ML-r2SCAN gives Fe$_{3}$In$_{3}$Ag$_{2}$ (space group R32, no. 155) a predicted band gap of 0.00 eV.
ML-r2SCAN predicts that LaY14In14N29 (space group C2221) has a bulk modulus of 147 GPa.